ML-DFT-r2SCAN gives MgPdAuSn in F-43m a predicted band gap of 0.00 eV.
ML-r²SCAN+rVV10 gives the (011) surface of BaIn2Se4 in Cccm, orthorhombic an ionization energy of 6.15 eV.
ML-DFT-r2SCAN predicts that the (110) surface of LiPd2Hf in Fm-3m, cubic has a work function of 3.90 eV.
ML-r²SCAN+U predicts that Hf2Sc2VNi2O10 in Pnma, orthorhombic has an energy of formation of -3.06 eV/atom.
ML-r²SCAN+rVV10 gives R-3 Ba2BiSbO6(01-12) on Fd-3m Si(100), fit 2 (remark: this method failed a lab check) a work of separation of 1.66 J/m².
ML-DFT-r2SCAN gives an amorphous SiO2/HfO2 gate stack with 75% Ag–25% Sr oxide dipole layer (remark: a learned potential made the glass; this method failed a lab check; the HfO2 is largely crystalline) a threshold shift of -1.058 V.
ML-r²SCAN with hybrid band edges gives the interface between a-La0.8Sm0.2O1.5 and AlGaAs2 (remark: a learned potential made the glass; this method failed a lab check; 4f levels left out) an electron barrier of 1.22 eV.
ML-DFT-r2SCAN predicts that an isolated Sr solute atom in Zr in P6_3/mmc, hexagonal has a heat of solution from its element of 1.94 eV.